Surrogate-model predictions

Within estimated r2SCAN+rVV10, TlAlF₄(001) with an Ir₂Si(010) overlayer (remark: this method failed a lab check: work of separation) is found to have an ideal work of separation of 0.4 J/m².
Within estimated r2SCAN+rVV10, LaMg(100) with a NbAs(103) overlayer is found to have an ideal work of separation of 2.4 J/m².
BAs(110) with a V₃B₄(001) overlayer was studied in estimated r2SCAN+rVV10 (remark: this method failed a lab check: work of separation), where its ideal work of separation equals 2.9 J/m².
Cu(100) with a Ba₃SnO(100) overlayer was studied in estimated r2SCAN+rVV10, where its ideal work of separation equals 1.7 J/m².
Within estimated r2SCAN+rVV10, W₅Si₃(101) with a CuZn(110) overlayer (remark: this method has passed no lab check, and failed one on pairs that react) is found to have an ideal work of separation of 3.1 J/m².
Within estimated r2SCAN+rVV10, R-3c Cr2O3(0001) on P42/nmc ZrO2(001) is found to have an ideal work of separation of 1.2 J/m².
Within estimated r2SCAN+rVV10, HoMg(100) with a Nb₃Pt(111) overlayer is found to have an ideal work of separation of 3.5 J/m².
MoC(10−10) with an Ir(111) overlayer was studied in estimated r2SCAN+rVV10 (remark: this method has passed no lab check, and failed one on pairs that react), where its ideal work of separation equals 4.8 J/m².